Output of a DFT surrogate (not simulated directly):

[ML-r2SCAN] Ga2MgSiSe3S (010) surface in Pmn21: valence band maximum below the vacuum level = 5.39 eV
[ML-r2SCAN] La2GeTe4 (11-1) surface in C2/m: valence band maximum below the vacuum level = 5.11 eV
[ML-r2SCAN] YOsGe (10-10) surface in P63mc: specific surface energy = 1.55 J/m2
[ML-HSE06 + spin-orbit coupling] In0.375Ga0.625As0.3125P0.6875/Al0.0625Ga0.9375As0.6875P0.3125 heterostructure on Ge(110) (remark: this method failed a lab check): hole barrier from the first layer into the second layer = -0.12 eV
[ML-r2SCAN] LaS3Au9 in C2/m: intrinsic resistivity at 300 K = 50 uOhm cm
[an ML model of the study of adsorption in HSE06 (starting from r2SCAN's structures)] La2PbGe2 (221) surface in Cmmm: OH adsorption energy (HSE06) = -1.49 eV
[ML-r2SCAN] ScTa2GaO8 in I-4m2: average electron effective mass = 1.16 m0
[ML-PBEsol] Ni3O4N in C2/m: estimated VBM–CBM gap = 0.00 eV
[ML-r2SCAN+rVV10, averaged at 300 K] Ba2Mg7TiMoO14 in Cmmm: direction-averaged hole mass = 2.30 m0
[ML-r2SCAN] Hf3Ti2ZrO12 in I41/a: optical permittivity ε_opt = 5.28
[ML-r2SCAN+rVV10 with HSE06 band edges] NaBr (100) on a PtGeSe (010) substrate, fit 2: hole barrier from the film into the substrate = -1.75 eV
[ML-r2SCAN+rVV10] amorphous Hf33.5Lu3.9Al2O30.3N30.3 (remark: a learned potential made the glass): Young's modulus (Y) = 161 GPa
[ML-r2SCAN+rVV10] C17H17NO4Sr in C2: average electron effective mass = 6.3 m0
[ML-PBEsol] DyRuB2 in Pnma, neutral Dy vacancy, Dy-rich: formation energy E_f = 4.36 eV
[ML-r2SCAN] amorphous SiN0.053 (density 2.344 g/cm³) (remark: a learned potential made the glass): ε(0) = 16.8
[ML-HSE06 + spin-orbit coupling] ZnO/InxAl1−xN (x = 0.0625) heterostructure on Cd0.25Zn0.75O(0001) (remark: this method failed a lab check): hole barrier from the first layer into the second layer = 0.37 eV
[ML-r2SCAN+rVV10] BiOBr monolayer on a Bi (01-12) electrode: work per unit area to rigidly separate the interface = 0.25 J/m2
[ML-r2SCAN+U] Zn3BaB6O13 in Cm: estimated VBM–CBM gap = 4.54 eV
[ML-r2SCAN] largely disordered Ru3Sr on amorphous HfO2 (remark: a learned potential made the glass): unrelaxed Wad = 3.30 J/m2
[ML-r2SCAN] SiMnSn in P63/mmc: unscreened plasma frequency = 4.63 eV
[ML-RPBE] La2Ni2Sb (211) surface in P4/mbm: RPBE-calculated oxygen adsorption energy ΔE_O* = -1.76 eV
[ML-r2SCAN] BaAg2SnS4 in P3121, (0001) surface, from the bulk band edges: valence band maximum below the vacuum level = 4.04 eV
[ML-r2SCAN on a learned potential's paths] Cd2Co3SiSe2S4 in C2, cobalt vacancy (V_Co) diffusion, ion charge: 1, path: the easiest: diffusion energy barrier = 1.09 eV
[ML-r2SCAN with HSE06 band edges] Ni2SiO4 in Pmma, S on O's site, in the growth that favours it most (remark: further charges may be stable): defect formation enthalpy with the Fermi energy at midgap = 2.38 eV